Values estimated by a neural network (not calculations).

[ML-r2SCAN+U and HSE06] BaCaO2 (P3121): strongest infrared line = 302 cm-1
[ML-r2SCAN+U+rVV10] RbYbCo2Br8 (P-1): distance to the next valence band of its spin = 0.02 eV
[ML-r2SCAN+rVV10] Zn2Bi3O5F3 (I4/m), for T = 300 K: lattice thermal diffusivity = 0.7 mm²/s
[ML-DFT-r2SCAN] Co4Rh5Pt (C2221): resistivity times mean free path along best axis = 8 ×10⁻¹⁶ Ω m²
[ML-DFT-r2SCAN] Zr6PtP2 (P-62m): colour CIELAB (L*) = 80
[ML-r2SCAN+U+rVV10] Bi2CdO6 (P42/mnm): predicted band gap with spin-orbit coupling = 0.0 eV
[ML-DFT-HSE06] BaRhF6 (R-3m): predicted least direct gap = 2.2 eV
[ML-r2SCAN+rVV10] Sr4Sb3 (I-43d): interband ε2 (5 eV) = 9
[ML-DFT-r2SCAN] Sc6Cu10Sn3Ir5 (P-62m): reflectance (dip in reflectance) = 48 %
[ML-DFT-r2SCAN] W12SiB5 (Immm): highest plasma frequency = 4.5 eV
[ML-DFT-r2SCAN] KPuO2(CO3) (P63/mmc): net magnetic moment = 0.00 μB per atom
[ML-DFT-r2SCAN] SnTa(PO4)3 (C2), at 300 K: lattice thermal conductivity (c) = 1.4 W/(m K)